Machine-learning estimates, not calculations

F-43m GaSb(110) on I-42d CuGaTe2(103) / estimated r²SCAN+rVV10 / interface separation energy 0.7 J/m²
R-3m MoB2(10-14) on P6/mmm VB2(10-12) / estimated r²SCAN+rVV10 / interface separation energy 3.44 J/m²
tetragonal YSi2(101) on a cubic Xe(111) substrate / estimated r²SCAN+rVV10 (remark: this method failed a lab check: work of separation) / interface separation energy 0.22 J/m²
monoclinic Ni3Sn4(100) on a cubic LaPt2(100) substrate / estimated r²SCAN+rVV10 / interface separation energy 2.65 J/m²
hexagonal TaB2(0001) on a cubic GaAs(111)A substrate / estimated r²SCAN+rVV10 (remark: this method failed a lab check: work of separation) / interface separation energy 2.91 J/m²
La(111) bonded to TaN(110) (rock salt structure) / estimated r²SCAN+rVV10 (remark: this method has passed no lab check, and failed one on pairs that react) / work of interfacial separation per unit area 3.49 J/m²
α-W(100) on a B27-TiB(001) substrate / estimated r²SCAN+rVV10 / interface separation energy 7.77 J/m²
cubic LaPb3(100) on a D03 LaMg3(100) substrate / estimated r²SCAN+rVV10 / interface separation energy 1.65 J/m²
antifluorite Ir2P(111) on a monoclinic BiVO4(11-1) substrate / estimated r²SCAN+rVV10 (remark: this method failed a lab check: work of separation) / interface separation energy 1.04 J/m²
cubic FeCo(110) on a bcc Li(111) substrate / estimated r²SCAN+rVV10 / interface separation energy 2.29 J/m²
hexagonal Mg(0001) on a cubic PtAl(111) substrate / estimated r²SCAN+rVV10 / interface separation energy 2.8 J/m²
face-centered cubic Ag(111) on a cubic LaRh2(110) substrate / estimated r²SCAN+rVV10 / interface separation energy 2.32 J/m²